Machine-learning estimates, not calculations

With ML-r²SCAN+rVV10, we obtain for tetragonal Ti4O5(001) grown on tetragonal PdS(100) (remark: this method failed a lab check: work of separation) an interfacial work of separation of 2.12 J/m2. Calculations on hexagonal MoC(10-10) grown on orthorhombic Zn2PN3(100) with ML-r²SCAN+rVV10 (remark: this method failed a lab check: work of separation) yield an interfacial work of separation of 1.35 J/m2. With ML-r²SCAN+rVV10, we obtain for Fm-3m Fe3Si(111) on C2/m Lu2Si2O7(110) (remark: this method failed a lab check: work of separation) an interfacial work of separation of 1.8 J/m2. With ML-r²SCAN+rVV10, we obtain for monoclinic Co2Al9(011) grown on cubic NdZn(110) an interfacial work of separation of 2.37 J/m2. Calculations on cubic TbAs(100) grown on cubic SrPd2(111) with ML-r²SCAN+rVV10 yield an interfacial work of separation of 1.47 J/m2. With ML-r²SCAN+rVV10, we obtain for F-43m NiMnSb(111) on P63/mcm Sc5Si3(0001) an interfacial work of separation of 2.82 J/m2. Calculations on rhombohedral Sb(0001) grown on hexagonal CoSn(0001) with ML-r²SCAN+rVV10 yield an interfacial work of separation of 1.79 J/m2. Calculations on tetragonal TaMoN(001) grown on rhombohedral BiFeO3(11-20) with ML-r²SCAN+rVV10 (remark: this method failed a lab check: work of separation) yield an interfacial work of separation of 2.03 J/m2. Calculations on TaN(10-10) (P-62m) grown on orthorhombic NaMgF3(001) with ML-r²SCAN+rVV10 (remark: this method failed a lab check: work of separation) yield an interfacial work of separation of 1.47 J/m2. Calculations on rhombohedral NaInS2(10-11) grown on rhombohedral TlErS2(0001) with ML-r²SCAN+rVV10 yield an interfacial work of separation of 0.43 J/m2. With ML-r²SCAN+rVV10, we obtain for cubic Cs(100) grown on rhombohedral Ga2O3(0001) (remark: this method failed a lab check: work of separation) an interfacial work of separation of 1.08 J/m2. With ML-r²SCAN+rVV10, we obtain for I4/mmm TiAl3(101) on Pm-3n Nb3Ge(111) an interfacial work of separation of 3.92 J/m2.